Provenance: each value below was estimated by a machine-learned model emulating the named method, and none was calculated or measured. Some random noise has been added.

The neutral-state binding energy for one F atom in an interstitial position and substitutional Re on the Si site side by side in SiGe, ordered as zinc blende (the real alloy is random), according to ML-HSE06, is 1.4 eV.
Turning to the interface between Ir(111) and rock salt-type KCl(001) containing O at 11.3 atoms per nm² (remark: this method failed a lab check: a work of adhesion's change between two substrates), the ML-r2SCAN+rVV10 relaxed film-substrate work of separation amounts to 0.3 J/m².
At the ML-r2SCAN level, the interface segregation energy for the Ta/SiGe(110) interface with Al substituting for Si (remark: an idealized interface) is -0.9 eV.
For B on the Si sublattice at an interface site in the Yb3Ge5 (AlB2 type with ordered vacancies)/Si(111) stack (remark: an idealized interface), ML-r2SCAN gives the dopant segregation energy (positive if the dopant prefers the semiconductor interior to every interface site) as -0.3 eV.
We report the ML-HSE06 defect binding energy (pair and separate parts all uncharged, positive means bound) for a single F atom replacing P in the first coordination shell of a single Sb atom replacing P in GaP as 0.4 eV.
Here the sequential binding energy (energy with which the preformed neutral cluster holds one further neutral interstitial) for the defect in silicon made by adding an interstitial Zr atom to the N3V complex is given by ML-HSE06 as 2.84 eV.
The total vacancy-dopant binding energy that ML-HSE06 assigns to a vacancy with two Se and two Be on neighbouring lattice sites in germanium (remark: all defects neutral) is about 6.0 eV.
With exchange and correlation described by ML-r2SCAN+rVV10, the relaxed separation work for an interface holding 0.29 ML of Si between Ir(111) and rhenium diboride-type ReB2(10-10) (remark: this method has passed no lab check, and failed one on pairs that react) is about 3.5 J/m².
The predicted association energy (energy released on pairing, with all species neutral) for the Na_B substitutional defect paired with the N monovacancy at nearest-neighbour distance in BN (F-43m), using ML-HSE06, is 7.3 eV.
The ML-HSE06 pair binding strength (energy by which the neutral pair lies below its separate neutral constituents) for CdTe with vanadium on the Cd sublattice sitting right next to one Co atom in an interstitial position is 2.2 eV.
The ML-HSE06 result for the binding energy of the added interstitial of interstitial N held at a vacancy with one Al on neighbouring lattice sites in silicon (remark: all defects neutral) is 4.1 eV.
